Surrogate-model predictions for materials that may not exist (not calculations):

formula; space group; case; theory; formation energy E_f [eV]
Sr5Ni9Rh6; P2_1/m, #11; neutral strontium monovacancy (V_Sr), Sr-rich conditions; ML-r2SCAN; 2.49